Values estimated by a neural network

ML-r²SCAN+rVV10 gives BaCa3Sb2O in I4mm (remark: without LO-TO splitting) a highest optical phonon frequency at Γ of 310 cm^-1.
ML-r²SCAN+U predicts that YCu2O4 in #15 (remark: without LO-TO splitting) has a highest optical phonon frequency at Γ of 652 cm^-1.